Approximate values from a learned model for real and hypothetical materials (not calculations).

monolayer ZrS2 on Ag(100) by ML-r2SCAN+rVV10 with HSE06 band edges (remark: this method failed a lab check) -> Schottky barrier to the conduction band 0.31 eV
Ba2CeNi3IrPtO12 [Fm-3m] by ML-DFT-HSE06 -> estimated band gap 1.34 eV
Cr3Ir gate electrode on ZrO2 by ML-DFT-r2SCAN (remark: a learned potential made the glass; this method failed a lab check) -> effective work function of the metal on the dielectric 4.25 eV
Rb2CdO4 [I4_1/a], Rb monovacancy (VRb) by ML-DFT-HSE06 (remark: further charges may be stable) -> (0/−) CTL above the VBM 0.85 eV